Predictions of a model fitted to DFT for known or invented materials (not calculations).

La₁₀ThGe₄P₅ in I-4m2, No. 119 by ML-r²SCAN+rVV10 -> resistivity times mean free path 39 ×10⁻¹⁶ Ω m²
Mg₁₂CuSn₃ in P4/mmm, No. 123 by ML-DFT-r2SCAN -> resistivity times mean free path 14 ×10⁻¹⁶ Ω m²
NiZnAl₂ in Fm-3m, No. 225 by ML-DFT-r2SCAN -> resistivity times mean free path 11 ×10⁻¹⁶ Ω m²
Lu₃NbAl₈ in Cmmm, No. 65 by ML-DFT-r2SCAN -> resistivity times mean free path 24 ×10⁻¹⁶ Ω m²
Eu₂Pt₃Si in Fmmm, No. 69 by ML-DFT-r2SCAN -> resistivity times mean free path 26 ×10⁻¹⁶ Ω m²
Y₄Nb₃Pt in P4/mmm, No. 123 by ML-DFT-r2SCAN -> resistivity times mean free path 15 ×10⁻¹⁶ Ω m²
Sc₂WB₆ in P6/mmm, No. 191 by ML-DFT-r2SCAN -> resistivity times mean free path 25 ×10⁻¹⁶ Ω m²
FeIr₂Zn in P4/mmm, No. 123 by ML-DFT-r2SCAN -> resistivity times mean free path 14 ×10⁻¹⁶ Ω m²
V₂CoIr₂PdAl₂ in P-4m2, No. 115 by ML-DFT-r2SCAN -> resistivity times mean free path 20 ×10⁻¹⁶ Ω m²
La₃PdCu₃ in Imm2, No. 44 by ML-DFT-r2SCAN -> resistivity times mean free path 18 ×10⁻¹⁶ Ω m²
InZn2B in Cm by ML-DFT-r2SCAN -> resistivity times mean free path 14 ×10⁻¹⁶ Ω m²
ordered Ti₀.₂₅Zr₀.₇₅B₆ in Cmmm, No. 65 by ML-DFT-r2SCAN -> resistivity times mean free path 14 ×10⁻¹⁶ Ω m²
V4Ni15Zn in F-43m by ML-DFT-r2SCAN -> resistivity times mean free path 27 ×10⁻¹⁶ Ω m²
La₂MgZr₂AlZn₂ in R-3m, No. 166 by ML-DFT-r2SCAN -> resistivity times mean free path 26 ×10⁻¹⁶ Ω m²
Sr₂Ir₂GaIn₃ in Cm, No. 8 by ML-DFT-r2SCAN -> resistivity times mean free path 18 ×10⁻¹⁶ Ω m²
YPd8Ga2 in C2/m by ML-DFT-r2SCAN -> resistivity times mean free path 17 ×10⁻¹⁶ Ω m²